Estimated by a model fitted to DFT

Crystal; Functional; Work of separation per unit area [J m-2]
LaRh2 (111)/NdCd (100) stack; surrogate r2SCAN+rVV10; 2.8